Ga4RuW5 in P4/mmm, No. 123 by ML-r2SCAN meta-GGA => log-log slope of magnetic moment versus volume 4.84
BaCo9Si4 in I4/mcm, No. 140 by ML-r2SCAN meta-GGA => log-log slope of magnetic moment versus volume 1.12
CaCoLaMoO6 in Pc, No. 7 by ML-r2SCAN+U => log-log slope of magnetic moment versus volume 0.15
Be2FeRu in C2, No. 5 by ML-r2SCAN meta-GGA => log-log slope of magnetic moment versus volume 0.88
Ba5P6Ru3Sr10 in P63/mmc, No. 194 by ML-r2SCAN+rVV10 => log-log slope of magnetic moment versus volume 1.07
InN2SnV4 in P-6m2, No. 187 by ML-r2SCAN meta-GGA => log-log slope of magnetic moment versus volume 3.25
MoP4Pt3Sc2 in P-4m2, No. 115 by ML-r2SCAN meta-GGA => log-log slope of magnetic moment versus volume 3.69
C2FeSc2 in C2/m, No. 12 by ML-r2SCAN meta-GGA => log-log slope of magnetic moment versus volume 1.45
AuTi2V in P4/mmm, No. 123 by ML-r2SCAN meta-GGA => log-log slope of magnetic moment versus volume 3.42
BFe2LuO5 in Pbam, No. 55 by ML-r2SCAN+U => log-log slope of magnetic moment versus volume 0.06
Co3In5La6Rh5 in I4/mmm, No. 139 by ML-r2SCAN meta-GGA => log-log slope of magnetic moment versus volume 0.96
Co4HfMg in F-43m, No. 216 by ML-r2SCAN meta-GGA => log-log slope of magnetic moment versus volume 1.29
KMnF4 in P21/c by ML-r2SCAN+U => log-log slope of magnetic moment versus volume 0.05
Bi3CrSe6 in R3, No. 146 by ML-r2SCAN+rVV10 => log-log slope of magnetic moment versus volume 0.34
LiNi8Si2 in Immm, No. 71 by ML-r2SCAN meta-GGA => log-log slope of magnetic moment versus volume 5.22
Cu2NiTc in C2/m, No. 12 by ML-r2SCAN meta-GGA => log-log slope of magnetic moment versus volume 5.89
Mo3Ti2V in Cmmm, No. 65 by ML-r2SCAN meta-GGA => log-log slope of magnetic moment versus volume 9.99
Cu3S2Te2Zn in C2, No. 5 by ML-r2SCAN meta-GGA => log-log slope of magnetic moment versus volume 2.49
Mn2Nb2O7 in C2/m, No. 12 by ML-r2SCAN+U => log-log slope of magnetic moment versus volume 0.03
Fe5MnSi4 in P4/mmm, No. 123 by ML-r2SCAN meta-GGA => log-log slope of magnetic moment versus volume 1.90
CsMn3RhSe10Ta2 in R-3, No. 148 by ML-r2SCAN meta-GGA => log-log slope of magnetic moment versus volume 0.18
Tl3Cr3GaO14 in R3 by ML-r2SCAN meta-GGA => log-log slope of magnetic moment versus volume 0.03
Be8Mn3O11 in P21/c by ML-r2SCAN+U => log-log slope of magnetic moment versus volume 0.06
Co5Ni in C2/m, No. 12 by ML-r2SCAN meta-GGA => log-log slope of magnetic moment versus volume 0.44
GaMn3Ti2 in R-3, No. 148 by ML-r2SCAN meta-GGA => log-log slope of magnetic moment versus volume 1.76
CsEu4C3N6 in Im-3m by ML-r2SCAN meta-GGA => log-log slope of magnetic moment versus volume 0.01
AlCo4Hf in F-43m, No. 216 by ML-r2SCAN meta-GGA => log-log slope of magnetic moment versus volume 1.60
AlEu2InSi6 in I4mm, No. 107 by ML-r2SCAN meta-GGA => log-log slope of magnetic moment versus volume 0.03
Ni2O5Pr2 in Pbam, No. 55 by ML-r2SCAN meta-GGA (remark: 4f moments left out) => log-log slope of magnetic moment versus volume 0.22
CaCo6Te11 in Fmm2 by ML-r2SCAN+U => log-log slope of magnetic moment versus volume 2.24
Cu3SrTi in Pm-3m, No. 221 by ML-r2SCAN meta-GGA => log-log slope of magnetic moment versus volume 1.89
AlCr18Sb2Si3 in Immm, No. 71 by ML-r2SCAN meta-GGA => log-log slope of magnetic moment versus volume 2.50